# Predictions of a model fitted to DFT for materials that may not exist (not first-principles results)

Sc4BN2 in Cmcm
functional: ML-DFT-r2SCAN
resistivity ρ at 300 K: 59 μΩ-cm

junction between LaScO3 and K0.5Ag0.5TaO3, strained to BaTiO3 (001)
functional: an ML model of a dielectric-dependent hybrid + spin-orbit coupling
remark: this method failed a lab check
conduction-band offset (K0.5Ag0.5TaO3 minus LaScO3): -2.45 eV

InAs (001) contacted by Pt5Ga3
functional: ML-r2SCAN with HSE06 band edges
remark: this method failed a lab check
n-type Schottky barrier height: -0.31 eV

NaYCu6O8 in Pm-3
functional: ML-r2SCAN+U, with PBEsol+U's ε∞
low-frequency dielectric constant: 15.6